ML-r2SCAN+rVV10 predicts that Cs$_4$HgP$_2$S$_8$ [P$\bar{1}$, no. 2] has an electron effective mass of 1.7 mₑ. ML-r2SCAN meta-GGA predicts that EuPdP [I4$_1$md, no. 109] has a modulus of rigidity of 38 GPa.